Predictions of a model fitted to DFT for known or invented materials (not simulated directly):

## Sn₂RhMgZn (P4/nmm)
ML-r²SCAN results
bare Drude plasma energy: 4.97 eV

## Ga₃PtHf₄ (Pmm2)
ML-r²SCAN results
bare Drude plasma energy: 3.32 eV